The numbers that follow are not calculations or measurements: all are machine-learned estimates of what the specified method would give. Some random noise has been added.

[ML-HSE06] The binding energy for one Ga atom in place of a host Cu atom with Sc on the Cu sublattice as its nearest neighbour in Cu2O (remark: all defects neutral) is 1.46 eV.
In this work, the neutral-state binding energy for a defect pair in zircon, ZrSiO4 with Nb at a site normally held by Zr next to the N-on-O substitution at the ML-HSE06 level is 4.5 eV.
Result for a complex of a single C interstitial and Cr occupying one Si site at nearest-neighbour separation in SiO2, ML-HSE06 level, binding energy (drop in energy from two distant neutral defects to one neutral pair): 2.8 eV.
The value we adopt for the ML-HSE06 binding energy (cost of moving the two defects far apart, all species neutral) of a single Cr interstitial as a nearest neighbour of the F-on-O substitution in rutile GeO2 is -0.3 eV.
The short answer is that the ML-HSE06 pair binding energy for a pair of adjacent defects in quartz-type GeO2 comprising substitutional Te on the O site and Sb occupying one O site (remark: all defects neutral) is 0.1 eV.
This section concerns the first-neighbour pair formed by interstitial Cr and Re on the Ti sublattice in anatase TiO2, whose neutral binding energy (referenced to the two isolated neutral defects, positive if pairing is favoured) in ML-HSE06 is about 3.2 eV.
Result for substitutional P on the O site and Si at a site normally held by O on neighbouring sites in Al2O3 (R-3c), ML-HSE06 level, binding energy (neutral pair relative to its separate neutral parts, positive if bound): 2.5 eV.
For the binding energy (neutral pair relative to its separate neutral parts, positive if bound) of ZnSe (F-43m) containing one As atom in place of a host Se atom and a single Cl atom replacing Se as nearest neighbours, ML-HSE06 yields 2.0 eV.
Based on ML-HSE06, the neutral-pair binding energy (positive when the pair is more stable than its separate neutral parts) for Cl on a host lattice site directly beside Sc at a site normally held by C in diamond is estimated at 7.5 eV.
For reference, the ML-HSE06 binding energy (neutral pair relative to its separate neutral parts, positive if bound) for a single C interstitial and an extra Mo atom between lattice sites on neighbouring sites in zinc-blende GaSb is 2.6 eV.
The table lists the ML-HSE06 complex binding energy (sum of the two neutral formation energies minus that of the neutral pair) for an extra Nb atom between lattice sites and Sr occupying one Ga site side by side in Ga2O3 as about 4.0 eV.
For the association energy (energy released on pairing, with all species neutral) of one Ti atom in an interstitial position in the first coordination shell of the Cu_Ge substitutional defect in GeO2 (P3121), ML-HSE06 yields 6.31 eV.
The binding energy (energy released when two neutral defects form a neutral pair) that ML-HSE06 assigns to the nearest-neighbour configuration of an extra O atom between lattice sites and the S-on-O substitution in rutile GeO2 is 0.4 eV.
Note on one Te atom in place of a host C atom and a single O atom replacing C on neighbouring sites in 4H-SiC: pairing energy (isolated neutral defects minus neutral pair, positive if bound) with ML-HSE06 is 1.7 eV.
With the ML-HSE06 functional, the neutral complex binding energy for the N interstitial trapped at the Zn vacancy in zinc-blende ZnS works out to 2.4 eV.
